All values below are estimates from a machine-learned model of what the named method would give, not calculations or measurements. Some random noise has been added.

We report the surrogate HSE06 pair binding energy (energy cost of separating the pair) for neutral defects for a defect pair of a Hf vacancy and Be on the Hf site in ferroelectric orthorhombic hafnium(IV) oxide as about 0.5 eV.
Question: For the Ag (001)/Al-terminated 211 MAX-structured Ti$_2$AlN (0001) interface with an amount of S equivalent to 1.09 ML (remark: not checked against measurements), what is the work of separation after relaxation in surrogate r2SCAN? Answer: 0.3 J m⁻².
For reference, the surrogate HSE06 interstitial detachment energy (cost of moving the added interstitial far from the cluster, all species neutral) for the defect in diamond-cubic germanium (Fd3̄m) made by adding vanadium at an interstitial site to a cluster of one P substituted next to a vacancy is 3.75 eV.
Question: For the Dy$_{0.6}$Hf$_{0.4}$O$_{1.7}$/SiGe$_3$ (001) interface with substitutional In on the Si site (remark: an idealized interface; a learned potential made the glass), what is the dopant segregation energy (best interface site relative to the semiconductor interior, negative if the interface is preferred) in surrogate r2SCAN? Answer: -0.46 eV.
With the surrogate HSE06 functional, the binding energy of the complex for neutral defects (positive if bound) for the Be_{Ge}-Va_{Ge} complex in diamond-cubic Ge (Fd-3m, No. 227) works out to 0.8 eV.
[surrogate r2SCAN] The relaxed film-substrate work of separation for an interface holding Mn at 0.60 monolayer coverage between Sb (0001) and C40-structured TaSi$_2$ (10$\bar{1}$1) (remark: not checked against measurements) is about 1.3 J m⁻².
For interstitial carbon neighboring interstitial manganese in C-type yttrium oxide, the surrogate HSE06 association energy for neutral defects (isolated defects minus complex) is 4.5 eV.
Note on the complex formed by O substituting for Si and Na substituting for Si (O(Si)–Na(Si)) in zinc-blende Si₀.₅Ge₀.₅ (an ordered alloy): binding energy (positive if they attract) (between neutral defects) with surrogate HSE06 is 2.5 eV.
The surrogate r2SCAN result for the interfacial dopant segregation energy of the TiCu$_2$Al/Ge (111) heterointerface hosting Sn on the Ge sublattice (remark: an idealized interface) is 0.1 eV.
